According to ML-DFT (r2SCAN), NbFe6Zn [P4/mmm] has a Re(ε) at 633 nm of -3.0.

At the ML-DFT (r2SCAN) level, orthorhombic Zr2Si2SeS [#65] shows a Re(ε) at 633 nm of 10.1.

At the ML-DFT (r2SCAN) level, orthorhombic RhInSn2 [#63] shows a Re(ε) at 633 nm of 0.8.

At the ML-r2SCAN+rVV10 level, Ag3SnTe2Pt3Rh [P-6m2] shows a Re(ε) at 633 nm of 0.4.

At the ML-r2SCAN+rVV10 level, tetragonal Na4ZnTe5 [#87] shows a Re(ε) at 633 nm of -0.6.

At the ML-DFT (r2SCAN) level, monoclinic Zn3Ni4Te16Ru [#10] shows a Re(ε) at 633 nm of -3.1.

At the ML-DFT (r2SCAN) level, orthorhombic LaAu3Zn5 [#63] shows a Re(ε) at 633 nm of -12.7.

According to ML-DFT (r2SCAN), tetragonal Zr5TiPt2N3 [#123] has a Re(ε) at 633 nm of -1.7.

According to ML-DFT (r2SCAN), cubic ordered Ba0.5Ca0.5Pd2 [#216] has a Re(ε) at 633 nm of -1.8.

According to ML-DFT (r2SCAN), orthorhombic La3Ru3Zn8 [#71] has a Re(ε) at 633 nm of -7.5.

According to ML-DFT (r2SCAN), tetragonal BaAgAu2Ge [#85] has a Re(ε) at 633 nm of -2.0.

At the ML-DFT (r2SCAN) level, hexagonal Mg4IrTaGe2 [#187] shows a Re(ε) at 633 nm of 4.7.